ML estimates for known or invented materials (not calculations)

ML-r²SCAN gives a (110) slab of cubic Ba₄Sr₂CrWO₁₂ [Fm3̄m, No. 225] an ionization potential of 4.41 eV.

ML-r²SCAN gives a (101̄0) slab of hexagonal NaCr₃Te₃ [P6₃/m, No. 176] an ionization potential of 4.03 eV.

ML-r2SCAN+rVV10 gives a (001) slab of monoclinic ordered In₀.₅Al₁.₅Se₃ [P2₁, No. 4] an ionization potential of 6.10 eV.

ML-r²SCAN predicts that a (110) slab of cubic InAl₂₆P₂₇ [F4̄3m, No. 216] has an ionization potential of 5.97 eV.

ML-r²SCAN gives a (211) slab of orthorhombic CsMgGaF₆ [Imma, No. 74] an ionization potential of 8.10 eV.

ML-r²SCAN predicts that a (011) slab of orthorhombic palladium diphosphide (PdP₂) [Cccm, No. 66] has an ionization potential of 5.30 eV.

ML-r²SCAN predicts that a (111) slab of monoclinic Li₂TlBi₃S₆ [C2/m, No. 12] has an ionization potential of 4.80 eV.

ML-GGA-PBEsol predicts that a (101̄0) slab of hexagonal NiHfN₂ [P6₃/mmc, No. 194] has an ionization potential of 4.45 eV.